Approximate values: calculated results with some random noise added.

Within the approximate HSE06 hybrid DFT approximation, the binding energy (positive if they attract) (between neutral defects) for Nb replacing Ti neighboring a Ti vacancy defect (Nb_Ti–Vac_Ti) in rutile titanium dioxide (P4₂/mnm, #136) (remark: sensitive to the host's soft mode; the host may rearrange around Nb_Ti–v_Ti(0); the host may rearrange around v_Ti(0)) takes the value 1.27 eV.
Here the binding energy (positive if they attract) (Hf_Y(+1) + Si_Y(+2) → Hf_Y–Si_Y(+3)) for Hf replacing Y neighboring Si replacing Y (Hf_Y–Si_Y) in C-type yttrium oxide is given by approximate PBE0 as about -0.35 eV.
Applied to Si replacing Ga neighboring a Ga vacancy defect (Si_Ga–Vac_Ga) in gallium nitride, approximate HSE06 hybrid DFT gives the binding energy (positive if they attract) (between neutral defects) as 3.0 eV.
Here the electron barrier for La(001) bonded to Hf-terminated orthorhombic perovskite-structured SrHfO₃(010) is given by approximate r2SCAN+rVV10 with HSE06 band edges as about 1.28 eV.
In this work, the unrelaxed work of separation for a NiTc gate on a-SiO₂ (remark: a learned potential made the glass) at the approximate r2SCAN meta-GGA level is 0.7 J/m².
